crystal; symmetry; case; functional; remark; result
Ba8Co2Sn; P1; -; ML-r2SCAN; -; predicted E_gap 0.00 eV
Ba2DyNi4O8; Cmmm; -; ML-r2SCAN; -; shear elastic modulus 58 GPa
F48RhRu8Sr7; P1; vacant F site, optimal growth conditions for forming the defect; ML-r2SCAN with HSE06 band edges; further charges may be stable; midgap formation energy 1.04 eV
YAlO3 (001) deposited on TbN (100); -; -; ML-r2SCAN+rVV10; this method failed a lab check; work of separation per unit area 1.28 J/m^2
Mg6N2PSb; P4/mmm; neutral vacant N site, nitrogen-rich environment; ML-r2SCAN; -; energy of formation 3.80 eV
amorphous Mg0.86Y0.1Al0.04O1.07; -; -; ML-r2SCAN+rVV10; a learned potential made the glass; mass density (ρ) 3.27 g/cm³
As2H4O4Sr; C2/c; (001) face, from the bulk band edges; ML-r2SCAN+rVV10; -; VBM depth below vacuum 6.33 eV
bilayer CdCl2; -; -; ML-r2SCAN+rVV10; this method failed a lab check; separation energy per unit area 0.181 J/m^2
amorphous Co74N26 at 2.094 g/cm³; -; -; ML-r2SCAN+rVV10; a learned potential made the glass; energy of formation from the elements 0.28 eV atom⁻¹
Ag2SrMnV2O8; P21/c; -; ML-r2SCAN+U; -; me* 3.0 mₑ
BL Ti5P2Te4; -; -; ML-r2SCAN+rVV10; this method failed a lab check; separation energy per unit area 0.379 J/m^2
O8SiZr3; I-42m; Ge incorporated on the Si sublattice, optimal growth conditions for forming the defect; ML-r2SCAN with HSE06 band edges; further charges may be stable; midgap formation energy 0.00 eV